# Estimates from a network trained on simulations for known or invented materials

With ML-DFT-r2SCAN, we obtain for a (021) slab of orthorhombic In3Nb in Pmmn a r²SCAN ΔE_ads(Cl) of -1.66 eV.
With ML-DFT-r2SCAN, we obtain for Nb6O in Cmcm a K0 of 200 GPa.
Calculations on Ag-site Ni in tetragonal ordered Ba0.5Sr0.5AgTeF in P4mm with ML-r2SCAN with HSE06 band edges (remark: further charges may be stable) yield an acceptor ionization energy (0/−) of 1.88 eV.
Calculations on amorphous Si74Sr26 oxynitride with 12% N with ML-DFT-r2SCAN (remark: a learned potential made the glass) yield an energy of formation (E_form) of -2.78 eV per atom.
With ML-r2SCAN+rVV10, we obtain for amorphous Pb42Ni38Hf20 oxide (remark: a learned potential made the glass) a material density of 8.16 g cm⁻³.
Calculations on a (10-2) slab of monoclinic Ac3TeO3 in C2/m (from the bulk band edges) with ML-DFT-HSE06 yield an IP of 2.63 eV.
With ML-r2SCAN+rVV10, we obtain for a dilute Al impurity in orthorhombic As (arsenic) in Cmce an impurity solution energy relative to its pure element of 0.17 eV.
With ML-DFT-r2SCAN, we obtain for trigonal AlTa7Sc2HfC9 in P3m1 a ΔEf of -0.78 eV per atom.
Calculations on a neutral In-site vacancy in monoclinic InZn3Sr3 in C2/m (in the indium-rich limit) with ML-DFT-r2SCAN yield an E_form of 1.51 eV.
Calculations on orthorhombic Ru2NbTi in Cmmm with ML-DFT-r2SCAN yield a ΔEf of -0.50 eV per atom.
With ML-r2SCAN+rVV10 with HSE06 band edges, we obtain for a cubic BaTe (100)/pyrite-type RuTe2 (110) junction, lattice match 2 a VBM of BaTe relative to RuTe2 of -0.01 eV.
Calculations on Te-site F in cubic SrTe (strontium monotelluride) in Fm-3m with ML-DFT-HSE06 (remark: further charges may be stable) yield a (+/0) defect level above the top of the valence band of 2.34 eV.